{"formula": "Cu10O11La9", "sg": "Pm, no. 6", "xc": "ML-r2SCAN+U", "estimated band gap [eV]": 0.00}
{"formula": "Ca3ZnGe2F16", "sg": "P21", "xc": "ML-r2SCAN", "mean electron mass [electron masses]": 0.68}
{"formula": "Al2O5P", "sg": "P-1, no. 2", "xc": "ML-r2SCAN", "remark": "without LO-TO splitting", "top optical phonon [cm⁻¹]": 1131}
{"formula": "Ge2O3F2", "sg": "Cmmm, no. 65", "case": "(111) surface plane", "xc": "ML-r2SCAN+U+rVV10", "ionization potential [eV]": 8.64}
{"formula": "InHf5Pd2", "sg": "Pbam, no. 55", "xc": "ML-r2SCAN", "plasma frequency [eV]": 2.58}
{"formula": "Sr3TaMn4W", "sg": "P-3m1", "xc": "ML-r2SCAN", "estimated band gap [eV]": 0.00}
{"formula": "Cd3LaCa2", "sg": "Cmmm, no. 65", "xc": "ML-r2SCAN", "shear modulus [GPa]": 20.3}
{"formula": "ReULi12K2O12", "sg": "R3, no. 146", "xc": "ML-r2SCAN, quasi-harmonic to first order", "mean linear thermal expansion at 300 K by r2SCAN [10⁻⁶/K]": 17.7}
{"formula": "In–Ca–Si amorphous alloy (64 at.% In, 24 at.% Ca and 12 at.% Si)", "xc": "ML-r2SCAN with HSE06's shift", "remark": "a learned potential made the glass; this method failed a lab check", "estimated Tauc gap [eV]": 1.30}
{"formula": "Sc6SeS5", "sg": "P-3m1, no. 164", "xc": "ML-HSE06", "estimated band gap [eV]": 0.00}
{"formula": "AlYSr2S5", "sg": "P21212, no. 18", "case": "(111) surface plane", "xc": "ML-r2SCAN", "ionization potential [eV]": 5.18}
{"formula": "BaNiF4", "sg": "I4/mcm, no. 140", "case": "(100) surface plane, from the bulk band edges", "xc": "ML-HSE06", "ionization potential [eV]": 8.07}
{"formula": "Hg0.0625Zn0.3125Mg0.625S/AlAs0.6875P0.3125 on InP(001)", "xc": "ML-HSE06+SOC", "remark": "this method failed a lab check", "electron barrier from the first layer into the second [eV]": -0.11}
{"formula": "Sc2GeTe", "sg": "I41/amd, no. 141", "xc": "ML-r2SCAN+rVV10", "bulk modulus [GPa]": 73}
{"formula": "Nb2LuO6", "sg": "P-1, no. 2", "case": "(001) surface plane, from the bulk band edges", "xc": "ML-HSE06", "ionization potential [eV]": 4.52}
{"formula": "Pr2CaTe2F4", "sg": "I4/mmm, no. 139", "case": "(001) surface plane", "xc": "ML-r2SCAN", "remark": "4f levels left out", "ionization potential [eV]": 6.13}